{"compound": "NaMo6Br13", "space_group": "P-1", "method": "ML-r2SCAN+U", "heat of formation [eV atom⁻¹]": -0.83}
{"compound": "Co6Ni8Pt", "space_group": "P-62m", "method": "ML-DFT-r2SCAN", "heat of formation [eV atom⁻¹]": 0.00}
{"compound": "PtIrAl", "space_group": "Cm", "method": "ML-DFT-r2SCAN", "heat of formation [eV atom⁻¹]": -0.74}
{"compound": "P5CIn2", "space_group": "I-4m2", "method": "ML-r2SCAN+rVV10", "heat of formation [eV atom⁻¹]": 0.03}
{"compound": "C2YB10O19", "space_group": "C2", "method": "ML-DFT-r2SCAN", "heat of formation [eV atom⁻¹]": -2.40}
{"compound": "Y7Ta3O18", "space_group": "P-1", "method": "ML-r2SCANh", "heat of formation [eV atom⁻¹]": -3.72}
{"compound": "C11H11ClLa2O4", "space_group": "P21", "method": "ML-r2SCAN+rVV10", "heat of formation [eV atom⁻¹]": -0.75}
{"compound": "BaLaIn4", "space_group": "F-43m", "method": "ML-DFT-r2SCAN", "heat of formation [eV atom⁻¹]": -0.57}
{"compound": "Ba2Pt3AuGe4", "space_group": "P-4m2", "method": "ML-DFT-r2SCAN", "heat of formation [eV atom⁻¹]": -0.75}
{"compound": "Fr3Cr2I9", "space_group": "P63/mmc", "method": "ML-r2SCAN+U+rVV10", "heat of formation [eV atom⁻¹]": -1.09}
{"compound": "Pd5RuIr9", "space_group": "I4", "method": "ML-DFT-r2SCAN", "heat of formation [eV atom⁻¹]": 0.07}
{"compound": "MnRh2Ni", "space_group": "Pmmm", "method": "ML-DFT-r2SCAN", "heat of formation [eV atom⁻¹]": -0.18}
{"compound": "CaIn2GeO6", "space_group": "R3", "method": "ML-DFT-r2SCAN", "heat of formation [eV atom⁻¹]": -2.12}
{"compound": "ZnAs2O4 (zinc metaarsenite)", "space_group": "P21/c", "method": "ML-r2SCAN0", "heat of formation [eV atom⁻¹]": -1.44}
{"compound": "La3GaSe2", "space_group": "Immm", "method": "ML-r2SCAN+rVV10", "heat of formation [eV atom⁻¹]": -1.73}
{"compound": "NiPt5Zn2", "space_group": "Pbam", "method": "ML-DFT-r2SCAN", "heat of formation [eV atom⁻¹]": -0.37}